{"formula": "Li2TeO3", "sg": "P-3", "xc": "ML-HSE06", "static dielectric constant κ": 6.01}
{"formula": "V2BaO6", "sg": "P2_1/c, no. 14", "xc": "ML-r2SCAN", "static dielectric constant κ": 35.3}
{"formula": "La4Te2SO3", "sg": "R32", "xc": "ML-r2SCAN", "static dielectric constant κ": 19.7}
{"formula": "CoI3", "sg": "R-3, no. 148", "xc": "ML-r2SCAN and r2SCAN+rVV10", "static dielectric constant κ": 10.9}
{"formula": "Mg8NaK3Te4P4", "sg": "Cc, no. 9", "xc": "ML-r2SCAN", "static dielectric constant κ": 11.4}
{"formula": "Ba2Sb2O7", "sg": "P-1, no. 2", "xc": "ML-r2SCAN", "static dielectric constant κ": 11.2}
{"formula": "SrSc2P4O14", "sg": "P-1, no. 2", "xc": "ML-r2SCAN+U and HSE06", "static dielectric constant κ": 9.0}
{"formula": "Mg7Si3N6F8", "sg": "P2_1/m, no. 11", "xc": "ML-r2SCANh", "static dielectric constant κ": 8.4}
{"formula": "InYSe3", "sg": "R3m, no. 160", "xc": "ML-r2SCAN and r2SCAN+rVV10", "static dielectric constant κ": 12.0}
{"formula": "Li3Na3K2Si12P4O8", "sg": "Cc, no. 9", "xc": "ML-r2SCAN and r2SCAN+rVV10", "static dielectric constant κ": 9.9}
{"formula": "RbCs2SiF7", "sg": "Cmmm, no. 65", "xc": "ML-r2SCAN", "static dielectric constant κ": 6.51}
{"formula": "AgScMg8Se3S7", "sg": "F222, no. 22", "xc": "ML-r2SCAN+U and HSE06", "static dielectric constant κ": 10.1}
{"formula": "Mo4Lu2O15", "sg": "P2_1/c, no. 14", "xc": "ML-r2SCAN", "static dielectric constant κ": 8.7}
{"formula": "ZrNiNa2O4", "sg": "C2/c, no. 15", "xc": "ML-r2SCAN+U, with HSE06's ε∞", "static dielectric constant κ": 14.5}
{"formula": "Ni2O7S", "sg": "Pmn2_1, no. 31", "xc": "ML-r2SCAN+U and HSE06", "static dielectric constant κ": 7.2}
{"formula": "AlFr6Sb3", "sg": "P2_1/m, no. 11", "xc": "ML-r2SCAN", "static dielectric constant κ": 14.0}
{"formula": "Ca3SSe2", "sg": "P-3m1, no. 164", "xc": "ML-r2SCAN and r2SCAN+rVV10", "static dielectric constant κ": 10.6}
{"formula": "VCr2BaO6", "sg": "Cmc2_1, no. 36", "xc": "ML-r2SCAN+U and HSE06", "static dielectric constant κ": 11.7}
{"formula": "Cs2HfI6", "sg": "Fm-3m", "xc": "ML-r2SCAN and r2SCAN+rVV10", "static dielectric constant κ": 7.1}
{"formula": "HfSrAs2", "sg": "I-42d, no. 122", "xc": "ML-HSEsol", "static dielectric constant κ": 14.0}
{"formula": "TaBa2Li3N4", "sg": "C2/c, no. 15", "xc": "ML-r2SCANh", "static dielectric constant κ": 17.0}
{"formula": "GaCu2BS4", "sg": "I-42m, no. 121", "xc": "ML-r2SCAN and r2SCAN+rVV10", "static dielectric constant κ": 9.3}
{"formula": "Na6CaO4", "sg": "P42/nmc", "xc": "ML-r2SCAN", "static dielectric constant κ": 7.6}
{"formula": "CsHg2H5", "sg": "P21/m", "xc": "ML-r2SCAN+rVV10", "static dielectric constant κ": 8.8}
{"formula": "Ba2NBr", "sg": "R-3m", "xc": "ML-r2SCAN and r2SCAN+rVV10", "static dielectric constant κ": 34.3}
{"formula": "ZrGdO4", "sg": "P-1, no. 2", "xc": "ML-r2SCAN", "static dielectric constant κ": 17.5}
{"formula": "BaCaAsF", "sg": "P4/nmm", "xc": "ML-r2SCAN", "static dielectric constant κ": 14.0}
{"formula": "CsC2SbH6Se2", "sg": "C2/c, no. 15", "xc": "ML-r2SCAN", "static dielectric constant κ": 6.13}
{"formula": "YNa3O3", "sg": "I-43m, no. 217", "xc": "ML-r2SCAN", "static dielectric constant κ": 8.4}
{"formula": "HfY2CaSe6", "sg": "Fdd2, no. 43", "xc": "ML-r2SCAN", "static dielectric constant κ": 16.6}
{"formula": "WMgCa2O6", "sg": "C2/m, no. 12", "xc": "ML-r2SCAN", "static dielectric constant κ": 22.2}
{"formula": "Y3SiTe6", "sg": "C2/m, no. 12", "xc": "ML-r2SCAN and r2SCAN+rVV10", "static dielectric constant κ": 14.2}